Estimated by a model fitted to DFT

Formula; Functional; Remark; Work of separation [J/m²]
film of monoclinic Ni3Sn4 (001) on hexagonal Pt2Si3 (0001); ML-predicted r²SCAN+rVV10; -; 2.06
Pm-3m ZrIr3(100) on Pm-3m MgAu(111); ML-predicted r²SCAN+rVV10; -; 3.5
film of tetragonal IrO2 (110) on tetragonal CoGa3 (100); ML-predicted r²SCAN+rVV10; -; 2.89
Imm2 Cu2GeTe3(010) on Fm-3m Li2Se(111); ML-predicted r²SCAN+rVV10; this method failed a lab check: work of separation; 0.28